Estimates from a network trained on simulations for known or invented materials.

With ML-r2SCAN, we obtain for Zr3PdSb2 [P4mm] a dip position in the reflection spectrum of 472 nm.
With ML-r2SCAN, we obtain for La2Au2In [P4/mbm] a dip position in the reflection spectrum of 454 nm.
Calculations on Al5Te6 [Immm] with ML-r2SCAN yield a dip position in the reflection spectrum of 692 nm.
With ML-r2SCAN, we obtain for BaRh3Si7 [R-3c] a dip position in the reflection spectrum of 572 nm.
Calculations on Sr4SiAs8Pt6Au [P4/mmm] with ML-r2SCAN yield a dip position in the reflection spectrum of 467 nm.
With ML-r2SCAN, we obtain for SrPd4Sn12 [Im-3] a dip position in the reflection spectrum of 665 nm.
Calculations on Ac4Sb2PN2 [C2/m] with ML-r²SCAN+rVV10 yield a dip position in the reflection spectrum of 610 nm.
Calculations on Mn8CoNiPt6 [Fmm2] with ML-r2SCAN yield a dip position in the reflection spectrum of 557 nm.
Calculations on LaFe3CuB [P6/mmm] with ML-r2SCAN yield a dip position in the reflection spectrum of 520 nm.
Calculations on Sr4Al7Ag6Sb3Pt6 [C2/m] with ML-r2SCAN yield a dip position in the reflection spectrum of 450 nm.
Calculations on Si4RhGa5 [P4/mmm] with ML-r2SCAN yield a dip position in the reflection spectrum of 464 nm.
With ML-r2SCAN, we obtain for Sc2NiGe [Fm-3m] a dip position in the reflection spectrum of 632 nm.
With ML-r2SCAN, we obtain for Mg7In7FeIr2Rh8 [Cm] a dip position in the reflection spectrum of 465 nm.
With ML-r2SCAN, we obtain for CaHf4P5 [R-3m] a dip position in the reflection spectrum of 585 nm.
Calculations on Ba2Ni4InSb3 [P-4m2] with ML-r2SCAN yield a dip position in the reflection spectrum of 455 nm.
With ML-r2SCAN, we obtain for Zr2TaN [P63/mmc] a dip position in the reflection spectrum of 482 nm.